Formula; Functional; Specific interfacial energy [J/m2]
ScGa/ZnO (10-10) Schottky contact; ML-r²SCAN; -3.57
RhSi/CdTe (110) Schottky contact; ML-r²SCAN; 1.27
NiSi on H-terminated diamond(001); ML-r²SCAN; 2.01
YNi5/ZnS (001) Schottky contact; ML-r²SCAN; -0.17
Tb/c-BN (110) Schottky contact; ML-r²SCAN; 1.08
ZrGa2/CdSe (10-10) Schottky contact; ML-r²SCAN; 0.35
VPt3 on CdS(000-1); ML-r²SCAN; 1.00
Rh2P/c-BN (110) Schottky contact; ML-r²SCAN; 3.85
Zr5Si3/AlGaAs2 (001) Schottky contact; ML-r²SCAN; 0.22
K/GaN (10-10) Schottky contact; ML-r²SCAN; 1.45
Ti2N/ZnTe (110) Schottky contact; ML-r²SCAN; 1.12
Hf2Cu/6H-SiC (0001) Schottky contact; ML-r²SCAN; 0.99
Co/β-Ga2O3 (100) Schottky contact; ML-r²SCAN; 2.71
ScIn3/Si (110) Schottky contact; ML-r²SCAN; 0.68
TaGe2/AlGaAs2 (001) Schottky contact; ML-r²SCAN; 1.24
NbSi2/H-terminated diamond (001) Schottky contact; ML-r²SCAN; 2.33
MgB2/Si (111) Schottky contact, with P segregation; ML-r²SCAN; 0.61
ZrAg/ZnO (000-1) Schottky contact; ML-r²SCAN; -3.29
ScPt3 on c-BN(001); ML-r²SCAN; 3.85
YAu/ZnO (000-1) Schottky contact; ML-r²SCAN; -4.16
ZrRu/diamond (111) Schottky contact; ML-r²SCAN; 3.00
ScAl3/Ga2AsP (110) Schottky contact; ML-r²SCAN; 0.55
Nb3Sn/GaN (000-1) Schottky contact; ML-r²SCAN; 0.50
V2H on BAs(001); ML-r²SCAN; 1.05
NbRh on Ga2AsSb(001); ML-r²SCAN; 0.47
NbSi2/GaN (10-10) Schottky contact; ML-r²SCAN; 1.91
ScB2/InAlP2 (001) Schottky contact; ML-r²SCAN; 0.60
CuS on InGaP2(110); ML-r²SCAN; 0.27
HfSi/AlP (110) Schottky contact; ML-r²SCAN; 1.03
PtZn/Ge (111) Schottky contact; ML-r²SCAN; 0.60
Hf4CuSi4/4H-SiC (0001) Schottky contact; ML-r²SCAN; 1.75
Ni2B on AlP(001); ML-r²SCAN; 1.24